Surrogate-model predictions

Fd-3m ScNi2(110)/Fm-3m Rb2O(110) interface by surrogate r2SCAN+rVV10 (remark: this method failed a lab check: work of separation) => work of separation 1.81 J/m²
Sr(111) on TiSi2(010) (C54 type) by surrogate r2SCAN+rVV10 (remark: this method has passed no lab check, and failed one on pairs that react) => work of separation 1.84 J/m²
Pm-3m Ti3AlC(100)/P-3m1 SrMg2Sb2(0001) interface by surrogate r2SCAN+rVV10 (remark: this method failed a lab check: work of separation) => work of separation 1.6 J/m²
P63/mmc Mo2GaC(0001) on P21/c Sr2B2O5(001) by surrogate r2SCAN+rVV10 (remark: this method failed a lab check: work of separation) => work of separation 1.35 J/m²
Pm-3m TmTl(110)/Pmn2_1 WTe2(001) interface by surrogate r2SCAN+rVV10 => work of separation 1.07 J/m²
Cmc21 K2Se3(110) on Pmn21 Cu2MgSiSe4(010) by surrogate r2SCAN+rVV10 => work of separation 0.44 J/m²
P-3m1 PtS2(0001)/R-3m Ba3Nb2O8(0001) interface by surrogate r2SCAN+rVV10 => work of separation 0.34 J/m²
Cmmm BiTi8O7(010)/Pbca ZnSb(010) interface by surrogate r2SCAN+rVV10 (remark: this method failed a lab check: work of separation) => work of separation 1.22 J/m²
Cmcm La3TaO7(100)/F-43m AlP(100) interface by surrogate r2SCAN+rVV10 => work of separation 1.86 J/m²
P6_3/mmc Tl(0001)/Pm-3m LaMg(100) interface by surrogate r2SCAN+rVV10 => work of separation 1.68 J/m²
P6_3/mcm Ti5Si3(10-10)/R-3m RbHoSe2(10-14) interface by surrogate r2SCAN+rVV10 (remark: this method failed a lab check: work of separation) => work of separation 1.47 J/m²
Pm-3m TbHg(100)/P6_3mc CdSe(11-20) interface by surrogate r2SCAN+rVV10 (remark: this method failed a lab check: work of separation) => work of separation 2.11 J/m²
Pm-3n V3Ge(100)/I-42m V3S(100) interface by surrogate r2SCAN+rVV10 => work of separation 4.41 J/m²
I4/m Ti5Se4(110)/P4/nmm InBi(001) interface by surrogate r2SCAN+rVV10 => work of separation 0.52 J/m²
P6/mmm LaGa2(0001) on Pnnm Pd2B(101) by surrogate r2SCAN+rVV10 => work of separation 2.96 J/m²
I4/mmm Pr2O2Te(103)/Pnma SnSe(100) interface by surrogate r2SCAN+rVV10 => work of separation 0.55 J/m²